Calculated results with some random noise added

Within approximate HSE06, a complex of O replacing a N atom and Zn replacing a Ga atom in wurtzite GaN is found to have a fixed-charge binding energy for O_N(+1) + Zn_Ga(-1) → O_N–Zn_Ga(0) of 0.63 eV.
The 1NN complex of the Zn-on-Al substitution with substitutional C on the O site in α-Al2O3 was studied in approximate HSE06, where its transition level above valence band (+2/+1) equals 2.96 eV.
W atom at an interstitial site, q = +2 in wurtzite AlN (unpaired electrons: 2) was studied in approximate r2SCAN, where its energy barrier for diffusion (excluding formation) (within the (0 0 1) plane) equals 1.76 eV.
Within approximate HSE06, F in place of one O atom paired with substitutional N on the O sublattice in bixbyite In2O3 [Ia-3] is found to have a binding energy of the pair in charge state +3 of -0.48 eV.
A nearest-neighbor pair of silicon substituting for hafnium and a carbon atom occupying an oxygen site in Hf0.5Zr0.5O2 in hafnia's polar orthorhombic form, with Hf and Zr in alternate (001) planes was studied in approximate HSE06 (remark: the host may rearrange around C_O–Si_Hf(+6); C_O–Si_Hf(+6) may not be converged; the host may rearrange around C_O(+6); C_O(+6) may not be converged), where its association energy for C_O(+6) + Si_Hf(0) → C_O–Si_Hf(+6) equals 2.69 eV.
Within approximate HSE06, a single Sn vacancy as a nearest neighbour of one F atom in place of a host O atom in rutile SnO2 (remark: the host may rearrange around F_O–v_Sn(+1); F_O–v_Sn can rearrange into a lower defect; v_Sn(0) can rearrange into a lower defect; the host may rearrange around v_Sn(0); v_Sn can rearrange into a lower defect) is found to have a complex binding energy for total charge +1 of 1.17 eV.
F replacing an O atom next to substitutional La on the Zr sublattice in m-ZrO2 was studied in approximate HSE06 (remark: at or just beyond a band edge in HSE06), where its energy of the 0/-2 transition above the valence band top equals 5.14 eV.
N on Se's site next to a vacancy of W in 2H-WSe2 [P63/mmc] was studied in approximate HSE06, where its stabilization energy of the pair in N_Se(-1) + v_W(-1) → N_Se–v_W(-2) equals -0.54 eV.
A vacant O site in Si2N2O [Cmc21] was studied in approximate HSE06, where its +2/0 ionization level above the VBM equals 1.81 eV.
Within approximate HSE06, nitrogen on the oxygen site beside a F_O substitution in beta-Ga2O3 [C2/m] is found to have an association energy for F_O(+1) + N_O(-1) → F_O–N_O(0) of 0.8 eV.
The 1NN complex of the O monovacancy with the Ge_Si substitutional defect in α-quartz SiO2 was studied in approximate HSE06, where its energy released by the reaction Ge_Si(-1) + v_O(0) → Ge_Si–v_O(-1) equals 1.58 eV.
Within approximate HSE06, a complex of the C_i defect and Ti on the Si sublattice at nearest-neighbour separation in 4H-SiC [P63mc] is found to have a binding energy (positive if they attract) (between neutral defects) of 1.69 eV.
Within approximate HSE06, Li on Zn's site next to Li on Zn's site in zinc-blende ZnSe is found to have a reaction energy gain for Li_Zn(-1) + Li_Zn(-1) + 2 h⁺ → Li_Zn–Li_Zn(0) of 0.63 eV.
Within approximate HSE06, interstitial Mn in diamond cubic Si is found to have a ε(+2/+1) referenced to the valence band edge of 0.46 eV.
Within approximate HSE06, a vacancy left by a missing O atom in the first coordination shell of Ca occupying one Y site in bixbyite Y2O3 is found to have a transition level below conduction band (+1/0) of 1.88 eV.
A nearest-neighbor pair of Ta replacing a Hf atom and Mg replacing a Hf atom in polar orthorhombic HfO2 was studied in approximate HSE06 (remark: some electrons of Mg_Hf–Ta_Hf(-6) may be the host's own; Mg_Hf–Ta_Hf(-6) may not be converged; some electrons of Mg_Hf–Ta_Hf(-7) may be the host's own; Mg_Hf–Ta_Hf(-7) may not be converged), where its transition level below conduction band (-6/-7) equals 0.29 eV.
Within approximate HSE06, the F_O-V_La pair in rhombohedral LaAlO3 [R-3c] is found to have a -1/-2 level relative to the VBM of 0.94 eV.
Within approximate HSE06, the O_i defect immediately neighbouring S at a site normally held by Ge in diamond-cubic Ge [Fd-3m] is found to have a binding energy (positive if they attract) (between neutral defects) of -0.19 eV.
Within approximate HSE06, the Si_Sc-V_Sc complex in cubic Sc2O3 [Ia-3] is found to have a (-2/-4) level measured from the valence band maximum of 5.81 eV.
Within approximate HSE06, S on P's site next to S on P's site in zinc-blende InP is found to have a binding energy for E_F pinned at the valence band's top of -0.52 eV.
The B_N substitutional defect and one O atom in place of a host N atom on neighbouring sites in bulk hexagonal BN was studied in approximate HSE06, where its (+1/0) level measured from the valence band maximum equals 2.35 eV.
Mo migration by the interstitial mechanism in YOF [R-3m] (rhombohedral, charge +2) was studied in approximate r2SCAN (remark: In r2SCAN the search met a form with two or more host atoms on other elements' sites, 3.9 eV under the path's top; The program warned of excitonic_instability at the lowest form or on the highest hop, so an electronic state may not be the lowest), where its activation energy for migration (within the (0 0 1) plane) equals 4.7 eV.
Within approximate HSE06, Cl migration by the interstitial mechanism in Y3Al5O12 [Ia-3d] (garnet, charge +1) is found to have a migration enthalpy (in all three dimensions) of 0.9 eV.
A Li atom occupying a Zn site next to Sn replacing a Ga atom in crystalline InGaZnO4, with Ga and Zn ordered in rows was studied in approximate HSE06, where its binding energy (positive if they attract) (Li_Zn(+1) + Sn_Ga(+1) → Li_Zn–Sn_Ga(+2)) equals 0.1 eV.
Within approximate HSE06, the nearest-neighbour pair of P on the C sublattice and Si at a site normally held by C in C [Fd-3m] is found to have a binding energy of the neutral pair of -1.52 eV.
In in interstitial configuration, q = +3 in rock-salt MgO was studied in approximate r2SCAN (remark: In r2SCAN a form with the displaced host atom further from the guest, or the host further rearranged, lies up to 0.9 eV below the lowest compact form), where its rate-limiting migration barrier (in all three dimensions) equals 1.9 eV.